BaCaO2 (space group R-3m) by ML-GW (G₀W₀@r2SCAN) => predicted band gap 4.4 eV
La₅Sn (space group C2/m, monoclinic), (111) surface plane by ML-r2SCAN => work function 2.9 eV